# Estimates from a network trained on simulations for materials that may not exist

formula  symmetry  case  theory  remark  result
a-(Nb2O5)0.613(SiO2)0.387  -  -  ML-r2SCAN  a learned potential made the glass  ε_s 15.9
amorphous AlGaO3 on monolayer WSe2  -  -  ML-r2SCAN with hybrid band edges  a learned potential made the glass; this method failed a lab check  ΔE_c (barrier for electrons) 0.14 eV
monoclinic GaCuNaF6  No. 12  -  ML-r2SCAN  -  hole effective mass m_p* 26.9 m_0
trigonal Ga2FeF9  No. 164  (11-20) facet, from the bulk band edges  ML-HSE06  -  VBM depth below vacuum 12.06 eV
orthorhombic HfCaSe3  No. 62  hafnium self-interstitial (Hf_i), optimal growth conditions for forming the defect  ML-r2SCAN with HSE06 band edges  further charges may be stable  formation energy with the Fermi level at midgap 0.86 eV
junction between GaP0.1875As0.8125 and GaAs, (110) orientation, at the in-plane lattice constant of InP  -  -  ML-HSE06 with spin–orbit coupling  this method failed a lab check  barrier height for holes going from GaAs0.8125P0.1875 to GaAs -0.04 eV
MoN on top of BAs(001)  -  -  ML-r2SCAN with HSE06 band edges  this method failed a lab check  n-type Schottky barrier 1.42 eV
Al0.8125Ga0.1875P/GaP on Ge(110)  -  -  ML-HSE06 with spin–orbit coupling  this method failed a lab check  barrier height for holes going from Al0.8125Ga0.1875P to GaP -0.49 eV
MgSiSO6  P-31c  -  ML-r2SCAN  -  electronic contribution to the dielectric constant 3.06
junction between AlSb and GaSb0.625As0.375, (001) orientation, at the in-plane lattice constant of In0.25Al0.75As0.25Sb0.75  -  -  ML-HSE06 with spin–orbit coupling  this method failed a lab check  barrier height for holes going from AlSb to GaAs0.375Sb0.625 -0.42 eV
beta-lithium vanadyl arsenate  -  -  ML-r2SCAN+U  -  hole effective mass m_p* 14.2 m_0
tetragonal In4GeS3  No. 139  -  ML-LDA  -  bulk modulus B_0 75 GPa
monoclinic AgCaI3  No. 12  (11-1) facet  ML-r2SCAN+rVV10  -  E_surf 0.20 J/m2
tetragonal AlNd2O3N  No. 107  -  ML-r2SCAN  -  hole effective mass m_p* 0.74 m_0
orthorhombic OFeP2  No. 63  P/Fe site exchange, charge: 0  ML-r2SCAN  -  formation energy of a close antisite pair 2.37 eV
orthorhombic Cr2TaB2  No. 59  (112) facet  ML-r2SCAN  -  work function φ 4.62 eV
Ba2Pd3RhSi4  P-4m2  -  ML-r2SCAN  -  bulk modulus B_0 83 GPa
AlMg on an a-HfO2 substrate  -  -  ML-r2SCAN  a learned potential made the glass  work of separation W_sep without relaxation 1.97 J/m2
Ni(001) on top of wurtzite-type AlN(10−10)  -  -  ML-r2SCAN+rVV10 with HSE06 band edges  -  n-type Schottky barrier 3.22 eV
amorphous Ti46Cu39Zr15 oxide  -  -  ML-r2SCAN  a learned potential made the glass  ε_s 24.2
Y3InSe6  R3  P on Se's site  ML-r2SCAN+rVV10 with HSE06 band edges  further charges may be stable  acceptor level (0/-1) above E_v 0.65 eV
a-(GeO2)0.849(Ga2O3)0.117(ZnO)0.034  -  -  ML-r2SCAN+rVV10  a learned potential made the glass  density 3.98 g/cm3
triclinic Pb2Sr8GeSi5B4O28  No. 1  -  ML-r2SCAN  -  electronic contribution to the dielectric constant 3.16
monoclinic B3SNSe2  No. 12  (010) facet, from the bulk band edges  ML-HSE06  -  VBM depth below vacuum 5.87 eV